Surrogate-model predictions for materials that may not exist:

We ran ML-r2SCAN with HSE06's shift on amorphous silicon aluminum oxynitride (Al/(Si+Al) = 0.44, N/(N+O) = 0.6) (remark: a learned potential made the glass; this method failed a lab check) and found that its predicted Tauc gap is 4.89 eV.

We ran ML-r2SCAN with HSE06's shift on a-Bi0.47Ge0.33W0.2O1.965 (remark: a learned potential made the glass; this method failed a lab check) and found that its predicted Tauc gap is 3.87 eV.

When a-Mg0.5Hf0.26Bi0.24O1.38 is calculated with ML-r2SCAN with HSE06's shift (remark: a learned potential made the glass; this method failed a lab check), the predicted Tauc gap is 3.83 eV.

We ran ML-r2SCAN with HSE06's shift on a-Ge0.06Si0.28Se0.66 (remark: a learned potential made the glass; this method failed a lab check) and found that its predicted Tauc gap is 2.21 eV.

We ran ML-r2SCAN with HSE06's shift on a-Sn0.82Ga0.18O1.91 (remark: a learned potential made the glass; this method failed a lab check) and found that its predicted Tauc gap is 2.26 eV.

We ran ML-r2SCAN with HSE06's shift on amorphous Si58La37B5 oxide (remark: a learned potential made the glass; this method failed a lab check) and found that its predicted Tauc gap is 6.47 eV.

We ran ML-r2SCAN with HSE06's shift on amorphous niobium germanium oxynitride (Ge/(Nb+Ge) = 0.22, N/(N+O) = 0.42) (remark: a learned potential made the glass; this method failed a lab check) and found that its predicted Tauc gap is 3.03 eV.

When amorphous Al62Sr24Zr14 oxide is calculated with ML-r2SCAN with HSE06's shift (remark: a learned potential made the glass; this method failed a lab check), the predicted Tauc gap is 5.61 eV.

When a-Si0.14Sb0.48Te0.38 is calculated with ML-r2SCAN with HSE06's shift (remark: a learned potential made the glass; this method failed a lab check), the predicted Tauc gap is 0.49 eV.

When amorphous As56B44 oxide is calculated with ML-r2SCAN with HSE06's shift (remark: a learned potential made the glass; this method failed a lab check), the predicted Tauc gap is 5.20 eV.

We ran ML-r2SCAN with HSE06's shift on a-Sr0.59Zr0.41O1.41 (remark: a learned potential made the glass; this method failed a lab check) and found that its predicted Tauc gap is 5.03 eV.

We ran ML-r2SCAN with HSE06's shift on amorphous silicon barium boron oxynitride (Ba/(Si+Ba+B) = 0.3, B/(Si+Ba+B) = 0.06, N/(N+O) = 0.71) (remark: a learned potential made the glass; this method failed a lab check) and found that its predicted Tauc gap is 3.96 eV.

When amorphous aluminum titanium oxynitride (Ti/(Al+Ti) = 0.09, N/(N+O) = 0.27) is calculated with ML-r2SCAN with HSE06's shift (remark: a learned potential made the glass; this method failed a lab check), the predicted Tauc gap is 3.80 eV.

We ran ML-r2SCAN with HSE06's shift on a-Sb0.6P0.09Se0.31 (remark: a learned potential made the glass; this method failed a lab check) and found that its predicted Tauc gap is 0.39 eV.

We ran ML-r2SCAN with HSE06's shift on a-Y0.48Al0.33La0.19O1.5 (remark: a learned potential made the glass; this method failed a lab check) and found that its predicted Tauc gap is 5.55 eV.

We ran ML-r2SCAN with HSE06's shift on a-Ge0.19Te0.17Se0.16S0.48 (remark: a learned potential made the glass; this method failed a lab check) and found that its predicted Tauc gap is 1.47 eV.